Learned estimates of DFT results (not first-principles results):

Ba₂SrC₆F₅ (Pmmm) | ML-DFT (r2SCAN) | modulus of rigidity (G) 50 GPa
LuInAl intermetallic (R-3m) | ML-DFT (r2SCAN) | modulus of rigidity (G) 45.6 GPa
Sn₇Mn₄O₁₅ (tin manganese oxide) (P2₁/c) | ML-r2SCAN+U | modulus of rigidity (G) 35.7 GPa
Rb₇In₄Fe₂Mo₂O₁₈ (Imma) | ML-r2SCAN+U | modulus of rigidity (G) 57 GPa
KRbHo₄Te₆ (potassium rubidium holmium telluride) (I4mm) | ML-DFT (r2SCAN) | modulus of rigidity (G) 23.0 GPa
Ag4SbP3Se8 (C2/c) | ML-r2SCAN+rVV10 | modulus of rigidity (G) 14.1 GPa
Hg₉O₂Br₁₄ (P-3) | ML-r2SCAN+rVV10 | modulus of rigidity (G) 8.2 GPa
Mo₃CrC₄ (molybdenum chromium carbide) (P-6m2) | ML-DFT (r2SCAN) | modulus of rigidity (G) 241 GPa